Q: What does ML-r2SCAN give for Cr4Al [No. 139]?
A: The formation energy is -0.09 eV/atom.

Task: estimate the ML-r2SCAN+rVV10 with HSE06 band edges result for Au(001) on AlPO4(10−12) (berlinite structure).
Answer: electron barrier 3.31 eV

Q: What does ML-PBEsol give for Y4ZrN5(110) surface [No. 139]?
A: The surface energy is 1.17 J/m2.

Task: estimate the ML-r2SCAN+D4 result for Ge5Se6 [No. 12].
Answer: bulk modulus 42.0 GPa

Task: estimate the ML-r2SCAN+U and HSE06 result for Ba3ScSbO7 [No. 107].
Answer: electronic permittivity 3.86

Task: estimate the ML-HSE06 result for PrEuTiO4 [No. 187] (remark: 4f levels left out).
Answer: estimated band gap 0.52 eV

Task: estimate the ML-r2SCAN+rVV10 result for P63/mmc Nb2AlC(10-10) on Pm-3m NdCd(110), fit 4 (remark: this method failed a lab check).
Answer: work of separation 2.06 J/m²

Task: estimate the ML-r2SCAN+rVV10 result for the Cu2CdSnTe4(101)/NaI(100) interface (remark: this method failed a lab check).
Answer: work of separation 0.21 J/m²

Q: What does ML-r2SCAN+rVV10 with HSE06 band edges give for the NiAl(110)–PbO(001) interface?
A: The electron barrier is 0.83 eV.

Task: estimate the ML-r2SCAN with HSE06 band edges result for the GdB2/Cd2SeTe(001) interface (remark: this method failed a lab check; 4f levels left out).
Answer: electron barrier -0.14 eV

Q: What does ML-HSE06 give for Be on the B site in boron nitride (BN) [No. 186] (remark: further charges may be stable)?
A: The transition level above valence band (0/-1) is 0.14 eV.

Q: What does ML-r2SCAN give for PdSb2 on In2AsP(110)?
A: The interface energy is 0.76 J/m².

Task: estimate the ML-r2SCAN result for the (110) surface of K2ZrTeO6 [Fm-3m].
Answer: ionization energy 6.34 eV

Q: What does ML-r2SCAN give for ZnFe2S4(110) surface [No. 121]?
A: The surface energy is 0.53 J/m2.

Task: estimate the ML-r2SCAN result for KMgF6 [No. 2].
Answer: hole mass 9.3 m_e

Task: estimate the ML-r2SCAN result for Si at infinite dilution in zirconium (Zr) [No. 191].
Answer: heat of solution from its element -0.95 eV